Estimates, from a fitted model

# ML-estimated S-wave velocity [km/s]; ML-estimated formation enthalpy [eV/atom]; ML-estimated average atomic volume [Å³]; ML-estimated isotropic shear modulus [GPa]; ML-estimated thermal expansion coefficient α [ppm/°C]
Cl7Mg2Rb3 2.20, -2.29, 26.8, 13.0, 30
Sr2MgTe3 2.12, -1.65, 33.3, 22.4, 16
Nd0.1Pr0.9VGe3 2.98, -0.60, 18.93, 65, 13
Nd4Er6O15 2.97, -3.84, 14.70, 69, 9
Cu3.6Zn0.4Sn7S16 2.45, -0.52, 20.9, 27.2, 12
ZrNi4As2 2.81, -0.60, 13.32, 67, 13
Gd2Ni2Al [P4/mbm, #127] 2.10, -0.47, 19.36, 34.5, 13
Pr6Pd13S4 2.00, -1.05, 19.01, 35.6, 13
ZrRh12Pt2 3.11, -0.19, 14.33, 125, 9
Ba0.42Ni4Sb9.2Sn2.8 2.38, -0.26, 23.2, 41.8, 14
RbEuCl3 1.77, -2.57, 32.9, 10.5, 26
Sn9Pd25 [P-3, #147] 2.24, -0.54, 15.80, 57, 14
DyMn2Ga8 2.78, -0.31, 16.69, 58, 15
Zr1.0416Si0.0784Rh0.98In0.9 2.34, -0.76, 18.49, 51, 11
CoSi2.98Ge0.02P3 4.90, -0.39, 15.46, 89, 7.4
AlBiI6 1.14, -0.59, 41.8, 6.1, 29